Estimated by a model fitted to DFT

Task: estimate the ML-r2SCAN+rVV10 result for B2O3 (01-11) on a cubic SrZrO3 (110) substrate.
Answer: work of separation (WoS) 1.2 J/m2

Q: What does ML-r2SCAN+rVV10 give for Ga (111) on a CoSi2 (110) substrate?
A: The work of separation (WoS) is 2.3 J/m2.

Q: What does ML-r2SCAN+rVV10 give for P63mc CdSe(0001)A on R-3m RbLaS2(0001)?
A: The work of separation (WoS) is 0.2 J/m2.

Q: What does ML-r2SCAN+rVV10 give for Ta3AlC2 (0001) on a Ba3P2O8 (0001) substrate (remark: this method failed a lab check: work of separation)?
A: The work of separation (WoS) is 0.4 J/m2.

Q: What does ML-r2SCAN+rVV10 give for ScRh3 (110) on a La2Zr2O7 (110) substrate (remark: this method failed a lab check: work of separation)?
A: The work of separation (WoS) is 1.4 J/m2.

Q: What does ML-r2SCAN+rVV10 give for Ba (110) bonded to Pd2Si (0001) (remark: this method has passed no lab check, and failed one on pairs that react)?
A: The interfacial cleavage energy is 2 J/m2.

Task: estimate the ML-r2SCAN+rVV10 result for CoSi2 (111) on a Gd2BiO2 (001) substrate.
Answer: work of separation (WoS) 2.4 J/m2

Q: What does ML-r2SCAN+rVV10 give for SnS2 (0001) on a K2UO4 (001) substrate?
A: The work of separation (WoS) is 0.3 J/m2.

Task: estimate the ML-r2SCAN+rVV10 result for Zr (0001) on a LaSn3 (111) substrate.
Answer: work of separation (WoS) 2.6 J/m2

Task: estimate the ML-r2SCAN+rVV10 result for Fm-3m Au(110) on R-3c CaCO3(0001) (remark: this method failed a lab check: work of separation).
Answer: work of separation (WoS) 0.6 J/m2

Q: What does ML-r2SCAN+rVV10 give for C2/c Cu6Sn5(110) on I-42d AgGaS2(110) (remark: this method failed a lab check: work of separation)?
A: The work of separation (WoS) is 1.1 J/m2.

Q: What does ML-r2SCAN+rVV10 give for Cs2SnCl6 (110) on a Gd3NbO7 (100) substrate?
A: The work of separation (WoS) is 0.8 J/m2.

Q: What does ML-r2SCAN+rVV10 give for TiSi2 (021) [Cmcm] on a TbHg (110) substrate?
A: The work of separation (WoS) is 2.4 J/m2.

Q: What does ML-r2SCAN+rVV10 give for MgCu2 (111) on a GaSe (0001) [P63/mmc] substrate (remark: this method failed a lab check: work of separation)?
A: The work of separation (WoS) is 0.7 J/m2.

Q: What does ML-r2SCAN+rVV10 give for Pbcn V2C(010) on Cmce Ga(001)?
A: The work of separation (WoS) is 3.3 J/m2.

Q: What does ML-r2SCAN+rVV10 give for TaC (100) on a BeO (11-20) substrate (remark: this method failed a lab check: work of separation)?
A: The work of separation (WoS) is 2.3 J/m2.

Q: What does ML-r2SCAN+rVV10 give for Zr5Te6 (10-10) on a KYS2 (0001) substrate (remark: this method failed a lab check: work of separation)?
A: The work of separation (WoS) is 0.3 J/m2.

Q: What does ML-r2SCAN+rVV10 give for ScGe (001) on a VB2 (10-11) substrate?
A: The work of separation (WoS) is 2.4 J/m2.

Q: What does ML-r2SCAN+rVV10 give for SrHg (110) on a BAs (110) substrate (remark: this method failed a lab check: work of separation)?
A: The work of separation (WoS) is 1.4 J/m2.

Q: What does ML-r2SCAN+rVV10 give for Fm-3m ThSe(100) on R-3m Ti5Al2C3(0001)?
A: The work of separation (WoS) is 2.3 J/m2.

Q: What does ML-r2SCAN+rVV10 give for Al (111) bonded to TaN-terminated ε-TaN-type TaN (11−21) (remark: this method has passed no lab check, and failed one on pairs that react)?
A: The interfacial cleavage energy is 2.5 J/m2.

Q: What does ML-r2SCAN+rVV10 give for RuO2 (101) on a V5Si3 (110) substrate?
A: The work of separation (WoS) is 4.7 J/m2.

Task: estimate the ML-r2SCAN+rVV10 result for ThN (100) on a V2AlC (0001) substrate.
Answer: work of separation (WoS) 2.7 J/m2

Task: estimate the ML-r2SCAN+rVV10 result for Cu3Au (111) bonded to LiF (001) (remark: this method failed a lab check: a work of adhesion's change between two substrates).
Answer: interfacial cleavage energy 0.4 J/m2

Q: What does ML-r2SCAN+rVV10 give for V (110) bonded to Si-terminated Ti3SiC2 (0001) (remark: this method has passed no lab check, and failed one on pairs that react)?
A: The interfacial cleavage energy is 5 J/m2.

Task: estimate the ML-r2SCAN+rVV10 result for Fm-3m VN(100) on Pnma SrSnO3(010) (remark: this method failed a lab check: work of separation).
Answer: work of separation (WoS) 2.3 J/m2

Task: estimate the ML-r2SCAN+rVV10 result for fcc Co (110) on a MnTe (0001) substrate (remark: this method failed a lab check: work of separation).
Answer: work of separation (WoS) 1.8 J/m2

Q: What does ML-r2SCAN+rVV10 give for P63/mmc NbSe2(0001) on Fm-3m HfN(100)?
A: The work of separation (WoS) is 1.9 J/m2.

Q: What does ML-r2SCAN+rVV10 give for Rh (100) on a Zr2Si (001) substrate?
A: The work of separation (WoS) is 5.4 J/m2.

Q: What does ML-r2SCAN+rVV10 give for TiIr3 (100) on a TiB (001) substrate?
A: The work of separation (WoS) is 5.6 J/m2.

Task: estimate the ML-r2SCAN+rVV10 result for CaAg (111) on a VNi3 (001) substrate.
Answer: work of separation (WoS) 2.6 J/m2

Task: estimate the ML-r2SCAN+rVV10 result for Pd (111) on a Sr3GeO (001) substrate (remark: this method failed a lab check: work of separation).
Answer: work of separation (WoS) 2 J/m2